Surrogate-model predictions

[ML-predicted HSE06] zinc-blende GaP [F-43m], carbon replacing a phosphorus atom paired with a titanium atom occupying a gallium site (remark: shallow levels aren't counted): E(0/-1) − E_VBM = 1.48 eV
[ML-estimated HSE06] monoclinic HfO2, substitutional N on the O sublattice paired with interstitial K: stabilization energy of the pair in N_O(+5) + K_i(+1) → N_O–K_i(+6) = -0.53 eV